Estimates, from a fitted model

Columns: ML-estimated highest Raman-active frequency [cm⁻¹]; ML-estimated polycrystalline bulk modulus [GPa]
Fe2TeS4: 430 58
Mg3AsBrO4: 860 60
Rb0.75SiAg1.25F6: 790 36
Li3Sb2Br9 [No. 164]: 280 16
Sr2LaGaO5 [No. 2]: 680 110
TlIn0.94Ga0.06Te2: 190 20
CsNa2BN2: 1500 41
SmRh3B4O12 [No. 155]: 1300 180
EuSmO3: 560 140
Co2Te4O11: 810 43
NaTc0.3Mn0.7Se4: 310 25
Sr0.2Fe0.8O: 590 120
TaAs0.7P0.3: 370 200
Ba6Mg3W3S2O22: 1100 78
Nb2PtO6F2 [No. 147]: 920 70
Nd4HgTe6S: 230 53